# Neural-network predictions (not calculations)

ML-G0W0 with spin-orbit coupling run on orthorhombic Mg3Se2S (space group Cmc2_1) finished: estimated VBM–CBM gap = 4.84 eV
ML-HSE06 run on monoclinic TlGd(SeS3)2 (space group C2/c) finished: estimated VBM–CBM gap = 2.12 eV
ML-HSE06 run on monoclinic ordered Sr0.75Ca0.25CeP2 (space group P2_1) finished: estimated VBM–CBM gap = 1.25 eV
ML-G0W0 with spin-orbit coupling run on monoclinic CaAsF5 (space group P2_1/c) finished: estimated VBM–CBM gap = 8.73 eV
ML-HSE06 run on tetragonal TaRhPtZn (space group I-4m2) finished: estimated VBM–CBM gap = 0.00 eV
ML-HSE06 run on Cs3K3Bi2F12 (space group P-1) finished: estimated VBM–CBM gap = 6.09 eV
ML-HSE06 run on rhombohedral Nb6C5O2 (space group R-3m) finished: estimated VBM–CBM gap = 0.00 eV
ML-HSE06 run on triclinic ordered SrSn1.5Ge0.5S3 (space group P1) finished: estimated VBM–CBM gap = 1.72 eV